Estimates for ideal, clean interfaces

* CoSi2(111) (Fm-3m)/DyH2(111) (Fm-3m) interface: ML-estimated r²SCAN+rVV10 work of separation W_sep 2.92 J/m^2
* P6/mmm TiB2(0001) on P-3c1 Mg4Ta2O9(0001): ML-estimated r²SCAN+rVV10 (remark: this method failed a lab check: work of separation) work of separation W_sep 2.68 J/m^2